Estimates, from a fitted model

# ML-estimated thermal conductivity [W/mK]; ML-estimated enthalpy of formation [eV per atom]; ML-estimated highest Raman-active frequency [cm⁻¹]; ML-estimated average volume per atom [Å³/atom]; ML-estimated bulk modulus K [GPa]
Tm2Zr2O7, 1.88, -3.84, 792, 12.87, 169
NaCeTe2, 1.23, -1.57, 164, 33.8, 30.0
Cs2Se [Pnma], 0.68, -1.32, 109, 44.0, 13.5
YNiGe2, 18.8, -0.75, 270, 17.49, 108
Bi0.8Sn0.2, 7.2, -0.02, 101, 32.5, 37.7
MgSiN2Yb0.01Gd0.01O0.03, 17.2, -1.42, 1002, 10.80, 181
Au6Pb3O11F2, 1.87, -0.62, 663, 14.94, 90
W3Ag6S5O27, 0.97, -1.39, 1252, 13.19, 46.0
Fe1.08Te0.8Se0.2, 2.30, -0.19, 259, 20.5, 37.4
GdMgGe4 [F-43m], 7.1, -0.42, 279, 20.8, 71
Ag2ZnGeSe4, 0.59, -0.39, 273, 24.4, 51
Nd2Er2Lu2Si6O21, 2.94, -3.54, 1055, 12.90, 152
La5Ti2Ga3O16, 2.64, -3.30, 727, 12.24, 156
BeZn2Sb2, 4.13, -0.08, 393, 21.8, 55
Ca4Gd0.99Tb0.01B3O10, 2.16, -3.29, 1268, 12.49, 108
Rh0.2Al4.8P3Te2O, 2.93, -1.03, 669, 22.1, 51
Pd(AsI6)2, 0.68, -0.14, 246, 40.2, 10.8
LaAuSe2O, 1.18, -1.64, 480, 21.8, 58
Cr0.08Mn0.92S, 2.77, -0.99, 319, 19.03, 63
VSbOs, 10.7, -0.21, 243, 18.08, 159
CaRu4Sb12, 2.21, -0.32, 245, 23.4, 100
NdZnAsS, 2.02, -1.38, 285, 22.3, 71
SrLaClO2, 2.42, -3.39, 516, 20.0, 72
Sn0.9958Te0.0042, 53, -0.04, 138, 28.1, 52
FeZn2B5O11 [Pna2_1], 6.8, -2.40, 1251, 8.96, 174
Ni2P2Ir, 18.0, -0.54, 464, 12.36, 211
Li3Na3Se9Te2, 0.81, -0.71, 304, 24.9, 22.7
Eu3TaO7, 1.91, -3.45, 780, 13.75, 143
Zr1.12Ir0.98Sb0.81Ge0.09, 5.7, -0.97, 238, 19.73, 168
Li5SiP3, 4.50, -0.76, 520, 15.87, 45.9
BeAl1.98Cr0.02O4, 28.6, -3.42, 898, 8.17, 243
MnTe3N, 2.04, -0.06, 472, 23.1, 38.6